Estimates for ideal, clean interfaces

ML-r2SCAN+rVV10 gives a W(110) (Pm-3n)/NbGe2(10-10) (P6_222) junction a W_sep of 5.2 J/m².
ML-r2SCAN+rVV10 predicts that a RhTe(10-10) (P6_3/mmc)/RbCl(110) (Fm-3m) junction (remark: this method failed a lab check: work of separation) has a W_sep of 0.2 J/m².
ML-r2SCAN+rVV10 gives a Ti(10-10) (P6_3/mmc)/Sr2Sn(001) (Pnma) junction (remark: this method failed a lab check: work of separation) a W_sep of 1.8 J/m².
ML-r2SCAN+rVV10 predicts that Pt(111) on Li2O(110) (antifluorite structure) (remark: this method failed a lab check: a work of adhesion's change between two substrates) has a W_sep of 1.4 J/m².
ML-r2SCAN+rVV10 gives a MgO(100) (Fm-3m)/Bi2TeO6(110) (Cmce) junction a W_sep of 0.9 J/m².
ML-r2SCAN+rVV10 predicts that a Ti5Si4(001) (P4_12_12)/YB2(10-11) (P6/mmm) junction has a W_sep of 3.9 J/m².
ML-r2SCAN+rVV10 gives Pd(111) bonded to B-terminated MgB2(10−14) (remark: this method has passed no lab check, and failed one on pairs that react) a W_sep of 3.7 J/m².
ML-r2SCAN+rVV10 predicts that a Ni(110) (Fm-3m)/ThNi2(0001) (P6/mmm) junction has a W_sep of 4.9 J/m².
ML-r2SCAN+rVV10 gives Pd(001) bonded to SnO(001) (remark: this method failed a lab check: a work of adhesion's change between two substrates) a W_sep of 2.3 J/m².
ML-r2SCAN+rVV10 gives Nb(110) on TaN-ended TaN(11−21) (ε-TaN structure) (remark: this method has passed no lab check, and failed one on pairs that react) a W_sep of 3.9 J/m².
ML-r2SCAN+rVV10 predicts that Pm-3n Nb3Sn(111) on P-3m1 MgCl2(0001) (remark: this method failed a lab check: work of separation) has a W_sep of 0.4 J/m².
ML-r2SCAN+rVV10 gives Pm-3m MgAu(110) on Pnma Sb2S3(100) (remark: this method failed a lab check: work of separation) a W_sep of 0.7 J/m².
ML-r2SCAN+rVV10 gives a Ni(100) (Fm-3m)/ZnSnSb2(110) (I-42d) junction (remark: this method failed a lab check: work of separation) a W_sep of 2.5 J/m².
ML-r2SCAN+rVV10 gives P6/mmm YSi2(11-20) on Pm-3m LaPb3(110) a W_sep of 1.4 J/m².
ML-r2SCAN+rVV10 predicts that a ScGe2(021) (Cmcm)/VH2(110) (Fm-3m) junction has a W_sep of 2.1 J/m².
ML-r2SCAN+rVV10 predicts that Cu(001) bonded to Ti2N(111) (remark: this method has passed no lab check, and failed one on pairs that react) has a W_sep of 2.9 J/m².
ML-r2SCAN+rVV10 gives Ru(0001) bonded to KMgF3(110) (remark: this method failed a lab check: a work of adhesion's change between two substrates) a W_sep of 0.6 J/m².
ML-r2SCAN+rVV10 predicts that Fm-3m TiN(100) on Fd-3m La2Sn2O7(100) (remark: this method failed a lab check: work of separation) has a W_sep of 1.6 J/m².
ML-r2SCAN+rVV10 predicts that an AgScO2(0001) (R-3m)/ScPO4(110) (I4_1/amd) junction has a W_sep of 0.6 J/m².
ML-r2SCAN+rVV10 gives an Al(110) (Fm-3m)/ZnGeP2(101) (I-42d) junction (remark: this method failed a lab check: work of separation) a W_sep of 1.4 J/m².
ML-r2SCAN+rVV10 predicts that a Ni3Sn4(100) (C2/m)/Fe3Si(100) (Fm-3m) junction has a W_sep of 3.9 J/m².
ML-r2SCAN+rVV10 gives a V(100) (Im-3m)/Ti2AlN(0001) (P6_3/mmc) junction a W_sep of 4.1 J/m².
ML-r2SCAN+rVV10 gives a Mg(10-10) (P6_3/mmc)/PrCd(111) (Pm-3m) junction a W_sep of 1.5 J/m².
ML-r2SCAN+rVV10 gives P6422 TaSi2(10-11) on R-3m NaInSe2(10-11) (remark: this method failed a lab check: work of separation) a W_sep of 1 J/m².
ML-r2SCAN+rVV10 predicts that a Ta3Al2C(110) (P4_132)/Cu2SiS3(010) (Cc) junction (remark: this method failed a lab check: work of separation) has a W_sep of 2.4 J/m².
ML-r2SCAN+rVV10 predicts that Pd(001) bonded to N-terminated Ta2N(−12−11) (remark: this method has passed no lab check, and failed one on pairs that react) has a W_sep of 4 J/m².
ML-r2SCAN+rVV10 gives a TiAlN2(001) (P4/mmm) [rock salt (100)]/Ba3As2O8(0001) (R-3m) junction (remark: this method failed a lab check: work of separation) a W_sep of 0.8 J/m².
ML-r2SCAN+rVV10 gives TiN(001) bonded to tetragonal zirconia-structured HfO2(001) (remark: this method failed a lab check: a work of adhesion's change between two substrates) a W_sep of 1 J/m².
ML-r2SCAN+rVV10 gives a Ni3N(0001) (P6_322)/BaS(100) (Fm-3m) junction (remark: this method failed a lab check: work of separation) a W_sep of 1.3 J/m².
ML-r2SCAN+rVV10 gives a MnAl(001) (P4/mmm)/Sb2S3(101) (Pnma) junction (remark: this method failed a lab check: work of separation) a W_sep of 2.3 J/m².
ML-r2SCAN+rVV10 predicts that a BaGeF6(11-20) (R-3m)/RuAl2(001) (Fddd) junction has a W_sep of 0.5 J/m².
ML-r2SCAN+rVV10 gives Pd(001) bonded to Mo-terminated MoB2(0001) (remark: this method has passed no lab check, and failed one on pairs that react) a W_sep of 5 J/m².